Calculated results with some random noise added

When the Na-on-Ca substitution with an extra H atom between lattice sites as its nearest neighbour in cubic CaF2 is calculated with approximate HSE06, the energy of the 0/-2 transition above the valence band top is 6.93 eV.
When one Mg atom in place of a host Si atom and the S_O substitutional defect on neighbouring sites in quartz (SiO2) (space group P3221) is calculated with approximate HSE06, the E(-1/-2) − E_VBM is 4.1 eV.
We ran approximate HSE06 on Ga on Zr's site next to Y on Zr's site in baddeleyite (ZrO2) (remark: the host may rearrange around Ga_Zr–Y_Zr(0)) and found that its location of ε(0/-2) above the valence band edge is 0.94 eV.
We ran approximate HSE06 on Ge at a site normally held by Al immediately neighbouring the N monovacancy in wurtzite AlN (space group P63mc) and found that its ε(+1/0) referenced to the valence band edge is 2.95 eV.